Learned estimates of DFT results for known or invented materials:

[ML-r2SCAN+rVV10] CsLaSe₂ (R-3m): largest frequency gap in the phonon band structure = 3 1/cm
[ML-DFT (r2SCAN)] CsLaZn₂F₈ (I-4): largest frequency gap in the phonon band structure = 45 1/cm
[ML-DFT (r2SCAN)] Rh20Al3B6 (Fm-3m): largest frequency gap in the phonon band structure = 136 1/cm
[ML-r2SCAN+U] brownmillerite Ca₂FeGaO₅: largest frequency gap in the phonon band structure = 13 1/cm
[ML-DFT (r2SCAN)] Tl3AuF7 (Cm): largest frequency gap in the phonon band structure = 65 1/cm
[ML-DFT (r2SCAN)] Ag₂MgGeSe₂S₂ (P1): largest frequency gap in the phonon band structure = 33 1/cm
[ML-DFT (r2SCAN)] AgNbS₃ (R-3): largest frequency gap in the phonon band structure = 11 1/cm
[ML-DFT (r2SCAN)] Sr₂VO₄F (Pbcm): largest frequency gap in the phonon band structure = 325 1/cm
[ML-r2SCAN+U] Cs2NaCoH6 (Immm): largest frequency gap in the phonon band structure = 539 1/cm
[ML-DFT (r2SCAN)] La₄ScSbAs₇ (Pm): largest frequency gap in the phonon band structure = 5 1/cm
[ML-DFT (r2SCAN)] La₃Cr₆Sn₂₀Pb₄₀ (C2/m): largest frequency gap in the phonon band structure = 7 1/cm
[ML-DFT (r2SCAN)] HfScTaGa4N8 (Cm): largest frequency gap in the phonon band structure = 30 1/cm
[ML-r2SCAN+U] Zn₂ZrO₄ (Fd-3m): largest frequency gap in the phonon band structure = 76 1/cm
[ML-DFT (r2SCAN)] Hf5Ni4Al (P4/nbm): largest frequency gap in the phonon band structure = 27 1/cm
[ML-DFT (r2SCAN)] NaRuO₃ (R-3): largest frequency gap in the phonon band structure = 54 1/cm
[ML-DFT (r2SCAN)] BaMnAsF (P4/nmm): largest frequency gap in the phonon band structure = 1 1/cm
[ML-DFT (r2SCAN)] ZrAu₂Sb₂ (P-3m1): largest frequency gap in the phonon band structure = 13 1/cm
[ML-DFT (r2SCAN)] BaVO₃ (Cmcm): largest frequency gap in the phonon band structure = 153 1/cm
[ML-DFT (r2SCAN)] BiFeO₄ (I4₁/a): largest frequency gap in the phonon band structure = 55 1/cm
[ML-DFT (r2SCAN)] NaLiP (P-6m2): largest frequency gap in the phonon band structure = 47 1/cm
[ML-DFT (r2SCAN)] La₂ScNbO₇ (Imma): largest frequency gap in the phonon band structure = 42 1/cm
[ML-r2SCAN+rVV10] BaY2Te4 (Cccm): largest frequency gap in the phonon band structure = 2 1/cm
[ML-r2SCAN+rVV10] Cr₂Ge₄O₁₀(O₂) (P-1): largest frequency gap in the phonon band structure = 3 1/cm
[ML-DFT (r2SCAN)] CuAu₂O₄ (I4₁/amd): largest frequency gap in the phonon band structure = 74 1/cm
[ML-DFT (r2SCAN)] TaON (tantalum oxynitride) (I4/mmm): largest frequency gap in the phonon band structure = 3 1/cm
[ML-r2SCAN+rVV10] C₁₄H₁₀Sb₂O₆ (P3m1): largest frequency gap in the phonon band structure = 1584 1/cm
[ML-r2SCAN+rVV10] Tl₂Zn₂H₂Se₆ (C2/m): largest frequency gap in the phonon band structure = 1621 1/cm
[ML-DFT (r2SCAN)] Fr₆Ce₃P₂N₄ (Immm): largest frequency gap in the phonon band structure = 43 1/cm
[ML-r2SCAN+U] MnCr₄PtSe₅S₅ (R-3c): largest frequency gap in the phonon band structure = 9 1/cm
[ML-r2SCAN+rVV10] GaSbS₂ (P-6m2): largest frequency gap in the phonon band structure = 24 1/cm
[ML-r2SCAN+U] MnYMoF6 (P-31c): largest frequency gap in the phonon band structure = 27 1/cm
[ML-r2SCAN+rVV10] Rb₈HfSb₄ (Fd-3m): largest frequency gap in the phonon band structure = 21 1/cm